Ca$_{2}$MnGe$_{2}$ [C2/m, #12]; ML-r²SCAN; total DOS at the Fermi energy: 0.16 per eV per atom
Ba2CuP2 [C2/m]; ML-GGA-PBEsol; total DOS at the Fermi energy: 0.07 per eV per atom
Hf$_{29}$V$_{6}$Fe$_{3}$Au$_{4}$ [P4/mmm, #123]; ML-r²SCAN; total DOS at the Fermi energy: 0.8 per eV per atom
ZnCu$_{7}$Ni$_{32}$Pt$_{8}$ [P4/mmm, #123]; ML-r²SCAN; total DOS at the Fermi energy: 0.9 per eV per atom